Machine-learning estimates, not calculations

With estimated r²SCAN+rVV10, we obtain for a Pm-3m TaIr3 (100)/Pm-3m ScAl3 (100) stack a work of separation of 6.59 J/m².
Calculations on a F-43m AlP (110)/F-43m GaN (110) stack with estimated r²SCAN+rVV10 yield a work of separation of 2.03 J/m².
Calculations on a P-62m CaAgP (10-10)/P4_2/mmc PtS (100) stack with estimated r²SCAN+rVV10 yield a work of separation of 2.12 J/m².
Calculations on a P2_13 CoSi (110)/Fm-3m ThSe (100) stack with estimated r²SCAN+rVV10 yield a work of separation of 2.39 J/m².
Calculations on a Fm-3m Au (100)/Pa-3 PtP2 (100) stack with estimated r²SCAN+rVV10 (remark: this method failed a lab check: work of separation) yield a work of separation of 2.33 J/m².
With estimated r²SCAN+rVV10, we obtain for a P6_3/mmc Pt2B (0001)/I-42d SiO2 (001) stack (remark: this method failed a lab check: work of separation) a work of separation of 1.45 J/m².
With estimated r²SCAN+rVV10, we obtain for an I-43d Y2C3 (100)/P6_3/mmc Hf (0001) stack a work of separation of 3.53 J/m².
With estimated r²SCAN+rVV10, we obtain for a Pm-3m LaSn3 (100)/P-43m Cu3TaS4 (100) stack (remark: this method failed a lab check: work of separation) a work of separation of 1.23 J/m².
Calculations on a P-3m1 PtSe2 (0001)/P4_2/mnm SnO2 (100) stack with estimated r²SCAN+rVV10 (remark: this method failed a lab check: work of separation) yield a work of separation of 0.4 J/m².
Calculations on a P2_13 PdGa (110)/Fm-3m PaAs (100) stack with estimated r²SCAN+rVV10 yield a work of separation of 2.25 J/m².
Calculations on a Pm-3m Pd3Sn (110)/P6_322 Ni3N (0001) stack with estimated r²SCAN+rVV10 yield a work of separation of 3.39 J/m².
Calculations on Ir (111) on ZrSi (210) with estimated r²SCAN+rVV10 (remark: this method has passed no lab check, and failed one on pairs that react) yield a work of separation of 4.27 J/m².
With estimated r²SCAN+rVV10, we obtain for a Fm-3m HfN (100)/P-6m2 GaSe (0001) stack (remark: this method failed a lab check: work of separation) a work of separation of 1.02 J/m².
With estimated r²SCAN+rVV10, we obtain for a C2/m TiO (20-1)/Fm-3m PbS (110) stack (remark: this method failed a lab check: work of separation) a work of separation of 1.34 J/m².
Calculations on Fd-3m LaRu2(100) on P63/mmc WS2(0001) with estimated r²SCAN+rVV10 (remark: this method failed a lab check: work of separation) yield a work of separation of 1.4 J/m².
Calculations on a P6_3/mmc Zr2InN (0001)/R-3c Ti2O3 (0001) stack with estimated r²SCAN+rVV10 yield a work of separation of 2.14 J/m².
Calculations on a P6/mmm HfB2 (10-11)/Pnma YF3 (010) stack with estimated r²SCAN+rVV10 (remark: this method failed a lab check: work of separation) yield a work of separation of 0.96 J/m².
With estimated r²SCAN+rVV10, we obtain for Im-3m Mo(111) on R-3m SnSb2Te4(0001) (remark: this method failed a lab check: work of separation) a work of separation of 2.14 J/m².
With estimated r²SCAN+rVV10, we obtain for P63/mmc Ru(10-10) on Pnma Ni3B(010) a work of separation of 5.85 J/m².
Calculations on P4/nmm AgLaOS(102) on Pm-3m CsPbCl3(100) with estimated r²SCAN+rVV10 yield a work of separation of 0.75 J/m².
With estimated r²SCAN+rVV10, we obtain for an I-42d ZnGeAs2 (110)/Fm-3m PbTe (110) stack a work of separation of 0.55 J/m².
Calculations on P213 CoSi(100) on I-42m Cu2CdSiTe4(001) with estimated r²SCAN+rVV10 (remark: this method failed a lab check: work of separation) yield a work of separation of 1.45 J/m².
Calculations on an Im-3m Fe (110)/R-3m LiPb (11-20) stack with estimated r²SCAN+rVV10 yield a work of separation of 2.09 J/m².
With estimated r²SCAN+rVV10, we obtain for a Pm-3m FeCo (110)/P-4m2 Ga2AsP (112) [zincblende (110)] stack (remark: this method failed a lab check: work of separation) a work of separation of 2.5 J/m².